# Neural-network predictions (not calculations)

With ML-HSE06 with spin-orbit coupling where it matters, averaged at 300 K, over all directions, we obtain for rhombohedral LuLa3O6 (#148) (carriers: holes) a direction-averaged hole mass from HSE06 of 4.7 m0.

With ML-r²SCAN+rVV10, we obtain for rhombohedral ordered Mg0.5Zn0.5Te (#160) a hole eff. mass of 0.71 m0.

Calculations on triclinic BaNa2TiSe3O (#1) with ML-r²SCAN+rVV10 yield a hole eff. mass of 1.68 m0.

Calculations on tetragonal Cu3Fe4(AsO4)6 (#139) with ML-r²SCAN+U yield a hole eff. mass of 7.1 m0.